Estimated by a model fitted to DFT

Task: estimate the ML-estimated r2SCAN+rVV10 result for hexagonal ScB2(10-11) covered by rhombohedral Bi(01-12).
Answer: work of separation 1.64 J/m²

Task: estimate the ML-estimated r2SCAN+rVV10 result for hexagonal Re(10-11) covered by orthorhombic Hf3AlN(001).
Answer: work of separation 4.52 J/m²

Task: estimate the ML-estimated r2SCAN+rVV10 result for cubic ScSb(100) covered by fcc Cu(111).
Answer: work of separation 1.92 J/m²

Q: What does ML-estimated r2SCAN+rVV10 give for tetragonal ZnGa2Se4(100) covered by tetragonal SnO(001)?
A: The work of separation is 0.25 J/m².

Task: estimate the ML-estimated r2SCAN+rVV10 result for cubic ZrRu(110) covered by cubic MgPd(100).
Answer: work of separation 3.6 J/m²

Q: What does ML-estimated r2SCAN+rVV10 give for hexagonal PtSb(10-10) covered by cubic VN(100)?
A: The work of separation is 0.89 J/m².

Q: What does ML-estimated r2SCAN+rVV10 give for hexagonal YCu5(10-10) covered by tetragonal TaAs(103)?
A: The work of separation is 2.43 J/m².

Task: estimate the ML-estimated r2SCAN+rVV10 result for tetragonal TiAl(110) covered by inverse perovskite Ti3AlN(110).
Answer: work of separation 3.42 J/m²